Every entry in this file is a machine-learned estimate of what the listed functional would return, not a calculated or measured result. Some random noise has been added.

This section concerns Mo(110)/ZrC(110) with a sheet density of 1.1e15 boron atoms per cm² between film and substrate (remark: this method has passed no lab check, and failed one on pairs that react), whose relaxed interfacial work of separation in ML-estimated r2SCAN+rVV10 is 4.34 J/m^2.
The predicted association energy (neutral defects, positive if bound) for the (Cr_{Zn}–V_{O}) defect complex in B4 zinc(II) oxide, using ML-estimated HSE06, is about 0.0 eV.
Here the binding energy (positive if bound) for neutral defects for a nitrogen interstitial complexed with an iron interstitial in monoclinic indium gallium zinc oxide (InGaZnO4) (P2/m, an ordered alloy) is given by ML-estimated HSE06 as 3.5 eV.
Evaluating the segregation energy (dopant energy at the best interface site minus that inside the semiconductor) for substitutional germanium on the Si site located at the Si(111)/LaGe boundary (remark: an idealized interface) with ML-estimated r2SCAN gives -0.37 eV.
Note on the defect in diamond-cubic germanium (#227) made by adding one hydrogen atom in an interstitial position to a vacant site bordered by three Bi in substitutional positions: interstitial binding energy (relative to the existing neutral cluster and a distant neutral interstitial, positive if bound) with ML-estimated HSE06 is 2.13 eV.
Note on a nearest-neighbor Co_i–Cu_Ge pair in α-germanium: binding energy (positive if they attract) (between neutral defects) with ML-estimated HSE06 is about 2.0 eV.
Q: What is the ML-estimated r2SCAN dopant segregation energy (best interface site relative to the semiconductor interior, negative if the interface is preferred) for an extra tantalum atom between lattice sites at the buried interface of Pt3Si (cementite type)-covered Ge(100) (remark: an idealized interface)? A: -2.81 eV.
The ML-estimated r2SCAN result for the segregation energy (dopant energy at the best interface site minus that inside the semiconductor) of one hafnium atom in an interstitial position sitting between the PtSi film and the SiGe(110) surface (remark: an idealized interface) is -3.2 eV.
Modelling the F_i–Ge_Al pair in zinc-blende AlAs (F-43m) with ML-estimated HSE06, one finds that the binding energy of the complex (neutral defects, positive means attraction) is 1.9 eV.
Here the work of separation after relaxation for Ta(110) in contact with Pd2Si(10-11) across an interface containing a sheet density of 1.2e15 chlorine atoms per cm² (remark: not checked against measurements) is given by ML-estimated r2SCAN as 0.3 J/m^2.
Entry for arsenic substituting for Si at the plane of contact between Be and SiGe(100) (remark: an idealized interface): ML-estimated r2SCAN minimum segregation energy (interface minus semiconductor interior, at the most favourable site) = about -1.0 eV.
